## silver tantalate–BaTi0.75Hf0.25O3 heterointerface grown on LaAl0.75Y0.25O3(001)
an ML model of a dielectric-dependent hybrid + SOC results
remark: this method failed a lab check
electron barrier from the first layer into the second: -0.29 eV

## Sn4AlZn [#12]
ML-r²SCAN results
bulk modulus: 50.3 GPa

## K2In2Ge2O7(O2) [P-1]
ML-r²SCAN results
formation energy: -1.71 eV per atom

## ordered ZnGe0.5Si0.5As2 [#82]
ML-r²SCAN+rVV10 results
bulk modulus: 76 GPa

## amorphous Ba0.08As0.5Se0.28S0.14
ML-r²SCAN+rVV10 results
remark: a learned potential made the glass
formation energy: -0.21 eV/atom

## Ti3V2N5 [#194]
ML-r²SCAN results
bulk modulus: 277 GPa

## Li3SbNb2O6 [#194], temperature: 300
ML-r²SCAN results
mean lattice thermal conductivity with one isotope of each element at 300 K by the Boltzmann equation in r2SCAN: 9.7 W/(m K)

## Fe4CuAs4O12F3 [#14]
ML-r²SCAN+U results
formation energy: -1.64 eV per atom